Rough figures, taken from calculations and perturbed at random

{"formula": "monoclinic HfO₂", "sg": "P2₁/c", "case": "S_O–Liᵢ center", "xc": "approximate HSE06 hybrid DFT", "remark": "some electrons of S_O–Li_i(-1) may be the host's own; some electrons of Li_i(-1) may be the host's own; a level of S_O–Li_i may be missing", "pairing energy for S_O⁰ + Liᵢ⁻ -> (S_O–Liᵢ)⁻ (positive = bound) [eV]": 0.41}